Machine-learning estimates, not calculations

We ran surrogate r2SCAN on Fe$_{\mathrm{i}}$ migration in α-quartz SiO$_2$ (charge state +3) and found that its migration barrier is 0.25 eV.

We ran ML-r2SCAN on Mn$_{\mathrm{i}}$ migration in corundum Al$_2$O$_3$ (charge state +4) and found that its migration barrier is 3.65 eV.

We ran surrogate HSE06 on the (I$_{\mathrm{N}}$–Ag$_{\mathrm{B}}$) defect complex in h-BN [P6$_3$/mmc] and found that its complex binding energy for Ag$_{\mathrm{B}}$ (q = -1) + I$_{\mathrm{N}}$ (q = +2) ⇌ (Ag$_{\mathrm{B}}$–I$_{\mathrm{N}}$) (q = +1) (> 0 is attractive) is 3.77 eV.

When C on P's site next to Re on Ga's site in zinc-blende GaP [F-43m] is calculated with ML-HSE06, the complex binding energy for C$_{\mathrm{P}}$ (q = -1) + Re$_{\mathrm{Ga}}$ (q = +2) ⇌ (C$_{\mathrm{P}}$–Re$_{\mathrm{Ga}}$) (q = +1) (> 0 is attractive) is 0.98 eV.

When the (Y$_{\mathrm{In}}$–Ge$_{\mathrm{In}}$) defect complex in CuAu-type In$_{0.5}$Ga$_{0.5}$As (an ordered alloy) is calculated with surrogate HSE06, the complex binding energy for Ge$_{\mathrm{In}}$ (q = +1) + Y$_{\mathrm{In}}$ (q = 0) ⇌ (Ge$_{\mathrm{In}}$–Y$_{\mathrm{In}}$) (q = +1) (> 0 is attractive) is 0.02 eV.

When the (Sb$_{\mathrm{Zr}}$–Ge$_{\mathrm{Hf}}$) defect complex in ordered Hf$_{0.5}$Zr$_{0.5}$O$_2$ [Pc] (an ordered alloy) is calculated with surrogate HSE06 (remark: shallow levels aren't counted), the (+/-) CTL above the VBM is 3.9 eV.

When Si-vacancy-assisted migration of Si-site As in 3C-SiC (charge state -2) is calculated with surrogate HSE06, the migration barrier is 3.48 eV.

When C on Al's site next to Y on La's site in rhombohedral LaAlO3 [R-3c] is calculated with ML-HSE06, the complex binding energy for C$_{\mathrm{Al}}$ (q = +1) + Y$_{\mathrm{La}}$ (q = 0) ⇌ (C$_{\mathrm{Al}}$–Y$_{\mathrm{La}}$) (q = +1) (> 0 is attractive) is 0.2 eV.

We ran estimated HSE06 on C on N's site next to interstitial Ni in wurtzite GaN [P63mc] and found that its complex binding energy for C$_{\mathrm{N}}$ (q = -1) + Ni$_{\mathrm{i}}$ (q = +2) ⇌ (C$_{\mathrm{N}}$–Ni$_{\mathrm{i}}$) (q = +1) (> 0 is attractive) is 1.8 eV.

We ran estimated HSE06 on the (Li$_{\mathrm{i}}$–Zn$_{\mathrm{In}}$) defect complex in cubic In$_2$O$_3$ and found that its complex binding energy for Zn$_{\mathrm{In}}$ (q = 0) + Li$_{\mathrm{i}}$ (q = +1) ⇌ (Zn$_{\mathrm{In}}$–Li$_{\mathrm{i}}$) (q = +1) (> 0 is attractive) is 0.39 eV.

When the (Zn$_{\mathrm{Ti}}$–Fe$_{\mathrm{Ti}}$) defect complex in anatase TiO$_2$ [I4$_1$/amd] is calculated with ML-estimated HSE06 (remark: shallow levels aren't counted), the (3+/2+) CTL above the VBM is 0.5 eV.

We ran ML-predicted r2SCAN on Au migration by the interstitial mechanism in ZnSe [F-43m] (zinc-blende, charge +1) and found that its migration barrier is 0.45 eV.

We ran estimated HSE06 on the (S$_{\mathrm{O}}$–Ga$_{\mathrm{Ge}}$) defect complex in α-quartz GeO$_2$ [P3$_1$21] (remark: shallow levels aren't counted) and found that its (3+/+) CTL above the VBM is 1.31 eV.

When N on O's site next to Ni on Zn's site in wurtzite ZnO [P63mc] is calculated with ML-HSE06, the complex binding energy for N$_{\mathrm{O}}$ (q = +3) + Ni$_{\mathrm{Zn}}$ (q = 0) ⇌ (N$_{\mathrm{O}}$–Ni$_{\mathrm{Zn}}$) (q = +3) (> 0 is attractive) is 0.83 eV.

When the complex formed by a vanadium interstitial defect and a substitutional P atom in diamond cubic Si is calculated with ML-predicted HSE06, the complex binding energy for P$_{\mathrm{Si}}$ (q = +1) + vanadium$_{\mathrm{i}}$ (q = 0) + e⁻ ⇌ (P$_{\mathrm{Si}}$–vanadium$_{\mathrm{i}}$) (q = 0) (> 0 is attractive) is 0.51 eV.

We ran estimated HSE06 on C on Be's site next to In on Be's site in wurtzite BeO [P63mc] (remark: shallow levels aren't counted) and found that its (3+/+) CTL above the VBM is 4.18 eV.

When As$_{\mathrm{i}}$ migration in cuprite Cu$_2$O (charge state +5) is calculated with ML-estimated HSE06, the migration barrier is 1.48 eV.

We ran ML-predicted HSE06 on the (V$_{\mathrm{O}}$–W$_{\mathrm{Hf}}$) defect complex in HfO$_2$ (hafnium oxide) [Pca2$_1$] and found that its complex binding energy for W$_{\mathrm{Hf}}$ (q = -1) + V$_{\mathrm{O}}$ (q = 0) ⇌ (W$_{\mathrm{Hf}}$–V$_{\mathrm{O}}$) (q = -1) (> 0 is attractive) is 1.11 eV.

We ran ML-HSE06 on interstitial Co next to interstitial Fe in MgO [Fm-3m] and found that its complex binding energy for Co$_{\mathrm{i}}$ (q = +2) + Fe$_{\mathrm{i}}$ (q = +2) ⇌ (Co$_{\mathrm{i}}$–Fe$_{\mathrm{i}}$) (q = +4) (> 0 is attractive) is -1.26 eV.

When the (O$_{\mathrm{i}}$–Ta$_{\mathrm{Mo}}$) defect complex in molybdenite (MoS$_2$) [P6$_3$/mmc] is calculated with estimated HSE06, the complex binding energy for neutral defects (> 0 is attractive) is 0.11 eV.

When the (H$_{\mathrm{i}}$–Cd$_{\mathrm{C}}$) defect complex in cubic diamond (C) is calculated with ML-predicted HSE06 (remark: shallow levels aren't counted), the (+/0) CTL above the VBM is 0.97 eV.

When the (Zn$_{\mathrm{Si}}$–O$_{\mathrm{N}}$) defect complex in sinoite (Si$_2$N$_2$O) is calculated with surrogate HSE06 (remark: shallow levels aren't counted), the (0/-) CTL above the VBM is 1.08 eV.

When the (Zn$_{\mathrm{Ga}}$–La$_{\mathrm{Ga}}$) defect complex in zincblende GaSb [F-43m] is calculated with surrogate HSE06, the complex binding energy for La$_{\mathrm{Ga}}$ (q = 0) + Zn$_{\mathrm{Ga}}$ (q = -1) ⇌ (La$_{\mathrm{Ga}}$–Zn$_{\mathrm{Ga}}$) (q = -1) (> 0 is attractive) is 0.04 eV.

We ran ML-estimated HSE06 on the (Ge$_{\mathrm{Hf}}$–Ga$_{\mathrm{O}}$) defect complex in zircon-type HfSiO$_4$ (remark: shallow levels aren't counted) and found that its (2-/3-) CTL above the VBM is 5.58 eV.

When the (H$_{\mathrm{i}}$–Cr$_{\mathrm{i}}$) defect complex in zincblende CdTe [F-43m] is calculated with surrogate HSE06, the complex binding energy for Cr$_{\mathrm{i}}$ (q = +1) + H$_{\mathrm{i}}$ (q = +1) ⇌ (Cr$_{\mathrm{i}}$–H$_{\mathrm{i}}$) (q = +2) (> 0 is attractive) is -0.04 eV.

We ran ML-estimated HSE06 on the (B$_{\mathrm{In}}$–Al$_{\mathrm{Ga}}$) defect complex in InGaZnO$_4$ (indium gallium zinc oxide) [P2/m] (an ordered alloy) and found that its complex binding energy for Fermi energy at the conduction band edge (> 0 is attractive) is 0.03 eV.

When Cl on S's site next to interstitial Cr in zinc-blende ZnS [F-43m] is calculated with ML-HSE06, the complex binding energy for Cl$_{\mathrm{S}}$ (q = +1) + Cr$_{\mathrm{i}}$ (q = +1) ⇌ (Cl$_{\mathrm{S}}$–Cr$_{\mathrm{i}}$) (q = +2) (> 0 is attractive) is -0.4 eV.

We ran ML-r2SCAN on Ar$_{\mathrm{i}}$ migration in wurtzite AlN (charge state 0) and found that its migration barrier is 1.08 eV.

We ran ML-estimated HSE06 on the (Na$_{\mathrm{Ga}}$–Mo$_{\mathrm{Ga}}$) defect complex in beta-Ga$_2$O$_3$ [C2/m] (remark: shallow levels aren't counted) and found that its (+/0) CTL above the VBM is 1.85 eV.

When the (Ti$_{\mathrm{Sc}}$–Be$_{\mathrm{Sc}}$) defect complex in cubic Sc$_2$O$_3$ [Ia-3] is calculated with ML-estimated HSE06, the complex binding energy for Be$_{\mathrm{Sc}}$ (q = -1) + Ti$_{\mathrm{Sc}}$ (q = -1) ⇌ (Be$_{\mathrm{Sc}}$–Ti$_{\mathrm{Sc}}$) (q = -2) (> 0 is attractive) is 0.07 eV.

When the (Be$_{\mathrm{i}}$–Sc$_{\mathrm{Ga}}$) defect complex in zincblende GaAs is calculated with estimated HSE06, the complex binding energy for Fermi energy at the valence band edge (> 0 is attractive) is 0.23 eV.

We ran surrogate HSE06 on B-vacancy-assisted migration of B-site Y in zincblende BAs (charge state -1) and found that its migration barrier is 3.88 eV.